Rough figures, taken from calculations and perturbed at random

crystal; case; theory; remark; result
wurtzite GaN; Sn_Ga-V_Ga pair; approximate HSE06; -; -1/-2 level, VBM-referenced 1.19 eV
anatase (TiO2); complex of an Al_Ti substitution and a H interstitial; approximate HSE06; -; thermodynamic +1/0 level above the valence band 0.37 eV
α-Al2O3; N at an O site paired with a Zn atom occupying an Al site; approximate HSE06; the host may rearrange around N_O–Zn_Al(+3); transition level for +3/+2 relative to the VBM 1.3 eV
zinc-blende GaAs; In_Ga-Li_i complex; approximate HSE06; -; binding energy of the neutral pair 0.51 eV
monoclinic ZrO2; Nb at a site normally held by Zr next to a single O vacancy; approximate HSE06; -; energy of the +2/+1 transition below the conduction band bottom 1.88 eV
diamond cubic Si; substitutional Au on the Si sublattice; approximate HSE06; at or just beyond a band edge in HSE06; location of ε(-1/-2) above the valence band edge 1.23 eV
4H-SiC; Ga on the Si sublattice directly beside S substituting for C; approximate HSE06; -; transition level above valence band (+1/0) 3.08 eV
baddeleyite-type HfO2; Mg on the Hf site paired with a Cu interstitial; approximate HSE06; -; energy lowering upon pairing, Mg_Hf(-2) + Cu_i(+1) → Mg_Hf–Cu_i(-1) 0.82 eV